Estimates, from a fitted model

For each compound: ML-estimated ΔH_f [eV/at.]; ML-estimated room-temperature thermal conductivity [W/(m K)]
CuBr2(H2O)2, -0.86 2.13
MnP2, -0.46 13.6
Sc2Tl3Cu3Te6S2, -0.65 0.75
Cs2TcBr6, -1.35 0.56
NbO4, -1.84 3.24
MgSb, -0.37 2.90
Zn2C3 (#58), 0.31 6.9
Eu2Pd2O5, -2.20 4.92
Ce5Si3, -0.72 1.50
Dy2Br (#5), -1.13 3.27
Mo5Sb3, -0.07 14.2
Na2Mo3O10, -2.05 2.98
Ni2Ge, -0.31 22.0
Rb2InAgCl6, -1.63 0.69
Cs3Ba4S4, -1.70 2.23
MoN3Na3, -0.47 4.07